Estimates for ideal, clean interfaces

At the ML-r²SCAN+rVV10 level, Ni (001) in contact with InTaO4 (−111) (remark: this method failed a lab check: a work of adhesion's change between two substrates) shows a separation work of 1.82 J/m².
At the ML-r²SCAN+rVV10 level, I41md NbP (001)/F-43m CuBr (110) (remark: this method failed a lab check: work of separation) shows an ideal work of separation (W_sep) of 2.14 J/m².
According to ML-r²SCAN+rVV10, Pm-3n Nb3Pt (111)/P63mc ZnO (10-10) (remark: this method failed a lab check: work of separation) has an ideal work of separation (W_sep) of 2.59 J/m².
According to ML-r²SCAN+rVV10, P-4m2 InGaAs2(100) [zincblende (110)] on Fm-3m SrCl2(111) has an ideal work of separation (W_sep) of 0.33 J/m².
At the ML-r²SCAN+rVV10 level, P42/mnm IrO2 (100)/P4/mmm MnIr (112) shows an ideal work of separation (W_sep) of 3.49 J/m².
According to ML-r²SCAN+rVV10, P-6m2 ZrTe (10-11)/I-42d CuAlS2 (110) (remark: this method failed a lab check: work of separation) has an ideal work of separation (W_sep) of 1.64 J/m².
According to ML-r²SCAN+rVV10, Pnma GeS (001)/R-3m RbTbSe2 (0001) has an ideal work of separation (W_sep) of 0.29 J/m².
According to ML-r²SCAN+rVV10, P63/mmc Ti2AlN (0001)/Fm-3m PbSe (100) (remark: this method failed a lab check: work of separation) has an ideal work of separation (W_sep) of 3.06 J/m².
According to ML-r²SCAN+rVV10, P63/mmc NiSb (10-11)/P63/mmc Ho (10-10) has an ideal work of separation (W_sep) of 3.32 J/m².
According to ML-r²SCAN+rVV10, R-3m Ti8C5(0001) on P6/mmm ZrB2(0001) has an ideal work of separation (W_sep) of 8.13 J/m².
At the ML-r²SCAN+rVV10 level, I4/m Zr5Te4 (100)/Pnma SrRuO3 (100) shows an ideal work of separation (W_sep) of 2.01 J/m².
According to ML-r²SCAN+rVV10, P6/mmm TaB2(10-11) on Pm-3m TiRu(110) has an ideal work of separation (W_sep) of 4.64 J/m².